Surrogate-model predictions

With ML-predicted r2SCAN+rVV10, we obtain for Fm-3m TaC(100) on I-43d Cu15Si4(100) an ideal work of separation of 2.36 J/m².
With ML-predicted r2SCAN+rVV10, we obtain for R-3 Pd20Te7(11-20) on P63/mmc Ti(0001) an ideal work of separation of 4.14 J/m².
Calculations on Pna21 ZnCl2(010) covered by Fm-3m Cu(111) with ML-predicted r2SCAN+rVV10 (remark: this method failed a lab check: work of separation) yield an ideal work of separation of 0.74 J/m².
Calculations on Pbcn Rh2O3(001) covered by Pnma Cr3C2(001) with ML-predicted r2SCAN+rVV10 (remark: this method failed a lab check: work of separation) yield an ideal work of separation of 4.36 J/m².
With ML-predicted r2SCAN+rVV10, we obtain for the V(110)/Na2O(111) interface (remark: this method failed a lab check: a work of adhesion's change between two substrates) an ideal work of separation of 0.45 J/m².
With ML-predicted r2SCAN+rVV10, we obtain for P21/c Pd7Se2(10-1) covered by Pm-3n Nb3Sn(100) an ideal work of separation of 4.12 J/m².
With ML-predicted r2SCAN+rVV10, we obtain for the K(110)/ε-TaN-structured TaN(10−11) interface (remark: this method has passed no lab check, and failed one on pairs that react) an ideal work of separation of 1.14 J/m².
Calculations on P63/m LaBr3(11-20) covered by P6/mmm ThIr5(0001) with ML-predicted r2SCAN+rVV10 (remark: this method failed a lab check: work of separation) yield an ideal work of separation of 0.83 J/m².
Calculations on Pnma ThSe2(101) covered by R-3m KBiS2(10-14) with ML-predicted r2SCAN+rVV10 yield an ideal work of separation of 0.51 J/m².
With ML-predicted r2SCAN+rVV10, we obtain for I-4 Cu2ZnGeTe4(001) covered by P4/nmm AcOBr(001) an ideal work of separation of 0.41 J/m².
With ML-predicted r2SCAN+rVV10, we obtain for Pnma YCuS2(100) covered by Pmmn TaNi3(001) (remark: this method failed a lab check: work of separation) an ideal work of separation of 1.75 J/m².
With ML-predicted r2SCAN+rVV10, we obtain for Fm-3m YH2(110) covered by P6/mmm ZrB2(10-11) an ideal work of separation of 1.96 J/m².
With ML-predicted r2SCAN+rVV10, we obtain for Pm-3m TaIr3(111) covered by P63/mmc Mg(10-10) an ideal work of separation of 3.09 J/m².
Calculations on I-42m V3S(110) covered by Fm-3m NdSb(100) with ML-predicted r2SCAN+rVV10 yield an ideal work of separation of 1.81 J/m².
With ML-predicted r2SCAN+rVV10, we obtain for I-42d MgSiAs2(100) covered by F-43m GaSb(110) an ideal work of separation of 0.87 J/m².
With ML-predicted r2SCAN+rVV10, we obtain for Fd-3m ScNi2(110) covered by P-3m1 TiTe2(0001) an ideal work of separation of 2.15 J/m².
With ML-predicted r2SCAN+rVV10, we obtain for P63/m Si3N4(10-10) covered by I4/m Nb5Te4(110) (remark: this method failed a lab check: work of separation) an ideal work of separation of 1.07 J/m².
Calculations on P63/mmc Mg(10-10) on I4/mmm In(110) with ML-predicted r2SCAN+rVV10 yield an ideal work of separation of 1.17 J/m².
With ML-predicted r2SCAN+rVV10, we obtain for P63/mcm Ta5N6(10-10) covered by P63/mmc Ru(10-11) an ideal work of separation of 5.04 J/m².
With ML-predicted r2SCAN+rVV10, we obtain for the Ce(001)/V-terminated V3Si(111) interface (remark: this method has passed no lab check, and failed one on pairs that react) an ideal work of separation of 3.21 J/m².
With ML-predicted r2SCAN+rVV10, we obtain for Pm-3n Cr3Si(110) covered by Imm2 Cu2SnTe3(121) an ideal work of separation of 3.48 J/m².
With ML-predicted r2SCAN+rVV10, we obtain for P63/mmc AuSn(0001) covered by Pnnm Zr2Se(100) an ideal work of separation of 2.13 J/m².
Calculations on Pm-3m HoTl(111) on 6H SiC(0001)A with ML-predicted r2SCAN+rVV10 (remark: this method failed a lab check: work of separation) yield an ideal work of separation of 3.54 J/m².
With ML-predicted r2SCAN+rVV10, we obtain for Fm-3m Cs2PbCl6(110) covered by I4/mmm SrO2(001) an ideal work of separation of 0.22 J/m².